Formula  System  Theory  Formation energy [eV]
icosahedral boron arsenide (B6As)  neutral As vacancy defect, under arsenic-rich conditions  ML-r2SCAN meta-GGA  5.82